To the reader: each result here is what a machine-learned model estimates the named functional would give, not a calculation or measurement. Some random noise has been added.

In the case of one P atom in place of a host Si atom at the interface between titanium nitride and silicon(111) (remark: an idealized interface), the solute segregation energy (energy with the dopant at its preferred interface site less that with it in the semiconductor) from estimated DFT (r2SCAN) is -1.5 eV.
Method: estimated DFT (r2SCAN); property: segregation energy (negative when the best interface site is more stable than a site inside the semiconductor); structure: an extra H atom between lattice sites at the boundary between germanium(001) and a film of zirconium (remark: an idealized interface); value: -1.5 eV.
Question: For an interface between gadolinium disilicide and silicon(110) containing a single Li interstitial (remark: an idealized interface), what is the dopant segregation energy (best interface site relative to the semiconductor interior, negative if the interface is preferred) in estimated DFT (r2SCAN)? Answer: -0.50 eV.
The interfacial dopant segregation energy that estimated DFT (r2SCAN) assigns to an interface between rhodium and silicon(001) containing Ge on the Si sublattice (remark: an idealized interface) is 0.10 eV.
With exchange and correlation described by estimated DFT (r2SCAN), the segregation energy (negative when the best interface site is more stable than a site inside the semiconductor) for interstitial Cu at an interface site in the AuSn (relaxed from COD 1510301)/silicon(001) stack (remark: an idealized interface) is -1.3 eV.
The estimated DFT (r2SCAN) result for the dopant segregation energy (positive if the dopant prefers the semiconductor interior to every interface site) of interstitial Al at the plane of contact between Mo3Ge (A15) and germanium(110) (remark: an idealized interface) is about -2.99 eV.
